Estimates for ideal, clean interfaces

- Fe(110) on a Bi$_{4}$Si$_{3}$O$_{12}$(110) substrate: ML-predicted r2SCAN+rVV10 (remark: this method failed a lab check: work of separation) work of separation 1.29 J m⁻²
- Th(100) on a BaAgSb(10$\bar{1}$0) substrate: ML-predicted r2SCAN+rVV10 (remark: this method failed a lab check: work of separation) work of separation 1.11 J m⁻²
- MoC(10$\bar{1}$1) on a CaI$_{2}$(0001) substrate: ML-predicted r2SCAN+rVV10 (remark: this method failed a lab check: work of separation) work of separation 0.44 J m⁻²
- Ni$_{3}$B(011) on a MgTe$_{2}$(100) substrate: ML-predicted r2SCAN+rVV10 (remark: this method failed a lab check: work of separation) work of separation 1.89 J m⁻²